formula; space group; case; method; remark; result
Co(0001)/LaScO3(010); -; -; ML-r2SCAN+rVV10; this method failed a lab check; reversible work per unit area to separate the interface into two free surfaces 1.52 J/m²
Cmcm ZrSi(001) on Pm-3m BaSnO3(110), fit 2; -; -; ML-r2SCAN+rVV10; this method failed a lab check; work per unit area to separate the interface into two free surfaces 2.29 J/m²
K6Y4V4Si2O23; No. 164; -; ML-r2SCAN; -; high-frequency dielectric constant 3.13
Pt2TlSe3 homobilayer; -; -; ML-r2SCAN+rVV10; this method failed a lab check; energy per unit area required to separate the layers 0.478 J/m²
(102)-oriented Sr8Rh3TiO16 surface; No. 10; -; ML-r2SCAN; -; specific surface energy 1.13 J/m²
LaMg(SO4)2; No. 164; -; ML-HSE06; -; predicted energy gap 2.05 eV
Cu2BeSiTe4; No. 7; interstitial Ca atom (Ca_{i}); an ML model of the study of a defect (r2SCAN, against HSE06's band edges); further charges may be stable; ΔH_f of the defect at E_F = E_VBM + E_g/2 in its most favorable growth limit 3.32 eV
GaMoAsO6; No. 46; -; ML-r2SCAN; -; CBM effective mass 2.9 m0
B7AsP6; No. 156; interstitial H atom (H_{i}); an ML model of the study of a defect (r2SCAN, against HSE06's band edges); further charges may be stable; ΔH_f of the defect at E_F = E_VBM + E_g/2 in its most favorable growth limit 3.16 eV
EuCN2; No. 62; S substitutional on N (S_{N}); ML-HSE06; further charges may be stable; (1+/0) defect level above the top of the valence band 1.16 eV
U2Tl3FeO12; No. 166; -; ML-r2SCAN+rVV10; -; ΔH_f -1.93 eV per atom
HfTe2/ML PtSe2 junction; -; -; ML-r2SCAN+rVV10; -; energy per unit area to separate the interface into unrelaxed slabs 0.25 J/m²